Estimated by a model fitted to DFT

polar orthorhombic HfO2, N_O substitutional defect and substitutional Lu on the Hf site side by side by ML-HSE06 -> binding energy of the pair in charge state +4 1.09 eV
4H-SiC, Mg on Si's site next to Sb on C's site by ML-HSE06 -> complex binding energy, Mg_Si(0) + Sb_C(+1) → Mg_Si–Sb_C(+1) 1.81 eV